Within ML-r²SCAN, Sc2TaNbSi4 (No. 10) is found to have a predicted energy band gap of 0.00 eV.